Machine-learning estimates, not calculations

Within ML-estimated r2SCAN+rVV10, BaPd(010) (Cmcm) with a Co2Si(101) (Pnma) overlayer is found to have a work of separation of 1.96 J/m².

Within ML-estimated r2SCAN+rVV10, Ir3Si(110) (I4/mcm) with a ScSi(010) (Cmcm) overlayer is found to have a work of separation of 5 J/m².

Pnma NiSi(001) on Pnma LaAsTe(001) was studied in ML-estimated r2SCAN+rVV10 (remark: this method failed a lab check: work of separation), where its work of separation equals 1.35 J/m².

P4mm PbTiO3(210) on Fm-3m PbSe(110) was studied in ML-estimated r2SCAN+rVV10, where its work of separation equals 0.84 J/m².

MgO2H2(0001) (P-3m1) with a LaN(100) (Fm-3m) overlayer was studied in ML-estimated r2SCAN+rVV10, where its work of separation equals 0.91 J/m².

Within ML-estimated r2SCAN+rVV10, BaTiO3(010) (Amm2) with a Nb3Si2(110) (P4/mbm) overlayer (remark: this method failed a lab check: work of separation) is found to have a work of separation of 2.04 J/m².

Zr(0001) (P6_3/mmc) with a Sb(0001) (R-3m) overlayer was studied in ML-estimated r2SCAN+rVV10, where its work of separation equals 1.8 J/m².

AlP(110) (F-43m) with an Ir(110) (Fm-3m) overlayer was studied in ML-estimated r2SCAN+rVV10 (remark: this method failed a lab check: work of separation), where its work of separation equals 3.96 J/m².

SnSb2Te4(0001) (R-3m) with a Zr5Al3C(0001) (P6_3/mcm) overlayer was studied in ML-estimated r2SCAN+rVV10 (remark: this method failed a lab check: work of separation), where its work of separation equals 2.1 J/m².

Within ML-estimated r2SCAN+rVV10, Zr(10-10) (P6_3/mmc) with a VRh3(100) (Pm-3m) overlayer is found to have a work of separation of 4.99 J/m².

NbRu(101) (P4/mmm) with a TiO(20-1) (C2/m) overlayer was studied in ML-estimated r2SCAN+rVV10, where its work of separation equals 3.54 J/m².

Pm-3m YbIn(110) on I41/amd Sn(101) was studied in ML-estimated r2SCAN+rVV10, where its work of separation equals 1.62 J/m².

Within ML-estimated r2SCAN+rVV10, Fm-3m Na2Te(110) on Ama2 Sr2GeSe4(010) is found to have a work of separation of 0.44 J/m².

P4/nmm InBi(001) on I4/mmm BaO2(001) was studied in ML-estimated r2SCAN+rVV10 (remark: this method failed a lab check: work of separation), where its work of separation equals 0.42 J/m².

Within ML-estimated r2SCAN+rVV10, Ba4Sb2O(001) (I4/mmm) with a SrTiO3(100) (Pm-3m) overlayer is found to have a work of separation of 0.96 J/m².

Within ML-estimated r2SCAN+rVV10, SnO2(100) (P4_2/mnm) with a FeF2(001) (P4_2/mnm) overlayer is found to have a work of separation of 1.18 J/m².

Within ML-estimated r2SCAN+rVV10, Pm-3m Ni3Si(100) on Pm-3m NdCd(100) is found to have a work of separation of 3.66 J/m².

Within ML-estimated r2SCAN+rVV10, P-3m1 Ta2C(01-11) on Pm-3m SrTiO3(110) (remark: this method failed a lab check: work of separation) is found to have a work of separation of 2.25 J/m².

Pm-3m YbHg(111) on 6H SiC(0001)B was studied in ML-estimated r2SCAN+rVV10 (remark: this method failed a lab check: work of separation), where its work of separation equals 2.78 J/m².

Within ML-estimated r2SCAN+rVV10, HfTe5(010) (Cmcm) with a V3Ge(111) (Pm-3n) overlayer is found to have a work of separation of 1.99 J/m².

P4/mbm RbAlF4(100) on Pmn21 AgCu2PS4(110) was studied in ML-estimated r2SCAN+rVV10, where its work of separation equals 0.29 J/m².

Within ML-estimated r2SCAN+rVV10, CeO2(110) (Fm-3m) with a Ni3P(110) (I-4) overlayer (remark: this method failed a lab check: work of separation) is found to have a work of separation of 1.2 J/m².

CaSb2O6(11-20) (P-31m) with an YNi2(111) (Fd-3m) overlayer was studied in ML-estimated r2SCAN+rVV10 (remark: this method failed a lab check: work of separation), where its work of separation equals 4.23 J/m².

Within ML-estimated r2SCAN+rVV10, LaCuO2(01-12) (R-3m) with a SrTiO3(100) (Pm-3m) overlayer is found to have a work of separation of 1.62 J/m².